Formula	Theory	Interfacial dipole [eV]
GeS (100) with a ZnTiO3 (0001) overlayer	ML-r²SCAN+rVV10	0.23